Estimates from a network trained on simulations for materials that may not exist (not calculations):

| Crystal | Space group | Case | Theory | Surface energy σ [J m-2] |
|---|---|---|---|---|
| orthorhombic IrMo2(101) surface | Pnma | - | ML-r2SCAN meta-GGA | 3.1 |
| hexagonal AuFeTi6(0001) surface | P-6m2 | - | ML-r2SCAN meta-GGA | 2.0 |
| SrYCuS3 | Cmcm | (021) surface | ML-r2SCAN+rVV10 | 0.8 |
| hexagonal Tl3Y5(0001) surface | P63/mcm | - | ML-r2SCAN meta-GGA | 1.0 |
| triclinic O6Ti2Zr(01-1) surface | P1 | - | ML-r2SCAN+U | 1.2 |
| monoclinic Ag2O7Pu2(31-1) surface | C2/m | - | ML-r2SCAN meta-GGA | 0.5 |
| hexagonal Fe2Ni3Si(10-11) surface | P63/mmc | - | ML-r2SCAN meta-GGA | 2.3 |
| AlSi2As | P3m1 | (0001) surface | ML-r2SCAN meta-GGA | 1.2 |